Estimated by a model fitted to DFT

Q: What does surrogate r2SCAN give for W_i(0) in BeO (wurtzite)?
A: The long-range migration barrier is 1.76 eV.

Task: estimate the ML-r2SCAN result for Se_O–V_O pair in charge state 0 in Al2O3 [C2/m] (θ-phase).
Answer: kinetic barrier to long-range diffusion 4.32 eV

Q: What does ML-predicted r2SCAN give for Mo(i) with charge +6 in TiO2 [I41/amd] (anatase)?
A: The hopping barrier for long-range diffusion is 2.24 eV.

Q: What does ML-predicted r2SCAN give for the +2 state of mobile interstitial Nb in zinc-blende CdTe?
A: The diffusion barrier is 1.25 eV.

Q: What does ML-estimated r2SCAN give for the Y interstitial [+1] in ZnTe (zinc-blende)?
A: The migration energy is 1.32 eV.

Task: estimate the ML-estimated r2SCAN result for the Te_O–V_O complex, q = 0 in hexagonal La2O3.
Answer: migration barrier 3.12 eV

Q: What does surrogate r2SCAN give for Te_N bound to a nearest-neighbour N vacancy, q = +2 in GaN [P63mc] (wurtzite)?
A: The diffusion barrier is 4.18 eV.

Task: estimate the ML-estimated HSE06 result for Be on interstitial sites with charge +2 in bulk 2H-WS2.
Answer: migration energy 0.6 eV

Task: estimate the estimated r2SCAN result for the interstitial Ru atom carrying total charge +3 in SiC (4H).
Answer: migration energy 2.77 eV

Q: What does ML-estimated r2SCAN give for interstitial Mn atoms with charge +3 in MgO (rock-salt)?
A: The migration barrier is 0.95 eV.

Q: What does surrogate r2SCAN give for Re on the Ge site paired with a Ge vacancy with charge -2 in Ge (diamond-cubic)?
A: The migration energy is 1.53 eV.

Q: What does ML-r2SCAN give for N atom at an interstitial site carrying total charge -1 in LiTaO3 (rhombohedral)?
A: The migration barrier is 1.08 eV.